Estimates, from a fitted model

Product: U2CsS6
ML-estimated volume per atom: 25.9 Å³/atom